Approximate values from a learned model for real and hypothetical materials

ML-r²SCAN+rVV10 run on film of Bi2Se3O10(11-1) on Tm2O3(110) (remark: this method failed a lab check) finished: ideal work of separation (W_sep) = 1.13 J/m^2
ML-HSE06 with spin-orbit coupling where it matters, over all directions run on Ga3SbTe3 (Cm, monoclinic), carriers: electrons finished: effective mass of electrons = 0.169 m_e
ML-r²SCAN with HSE06 band edges run on Sc2ZnS4 thiospinel, Cl_S (remark: further charges may be stable) finished: (+1/0) CTL above the VBM = 1.55 eV
ML-r²SCAN run on Sr2IrTaO6 (P63/mmc) finished: estimated energy gap = 2.13 eV